Q: What does ML-r2SCAN+rVV10 give for the orthorhombic Y₃AlO₆(111) surface [Cmc2₁]?
A: The ionization potential is 5.94 eV.